Estimates, from a fitted model

For each compound: ML-estimated electrical resistivity [μΩ cm]; ML-estimated ΔH_f [eV/atom]; ML-estimated Debye temperature [K]; ML-estimated bulk modulus [GPa]; ML-estimated highest phonon frequency [cm⁻¹]
GdSn0.8Pb0.2 | 74 -0.81 206 59 160
Mn4Pd2O [Fd-3m] | 160 -0.72 306 120 390
EuIn0.3Cu4.7 [P6/mmm] | 19 -0.16 270 90 240
Y3Sb4 | 90 -1.06 250 64 190
LuNi4Zn | 30 -0.41 343 150 310
CaCr2As2 | 51 -0.60 274 66 280
Pr4GeS3 | 51 -1.99 291 76 240
Au3Sn4 | 24 -0.15 163 76 150
OsIn | 52 0.17 263 180 220
LiCu6SiNi2Pt2 | 18 -0.23 316 160 410
NaCe | 37 0.11 151 15 140
Gd2InCo2 | 90 -0.33 238 71 230
Zr5As2 | 210 -0.94 287 120 280
KPd0.567Ni5.103 | 21 0.01 355 110 300
Cr0.13Ta0.87B2 | 25 -0.63 677 310 870
GdRh3C0.37B0.63 | 100 -0.69 316 180 560